Estimates, from a fitted model

# ML-estimated energy gap [electronvolts]; ML-estimated thermal conductivity [W/(cm K)]
Rb3.98H0.02Ge3B6O17, 5.42 0.0283
CsInSe0.75Te1.25, 2.16 0.0055
La0.9Ce0.1Cl3, 5.61 0.0110
In2Te0.4S2.6, 1.99 0.0122
BiCl2.9Br0.1, 3.31 0.00494
Ho4Mn3Ga6S18, 2.34 0.0135
TlNi2S3, 0.73 0.0377
Al0.87B0.13N, 5.83 0.106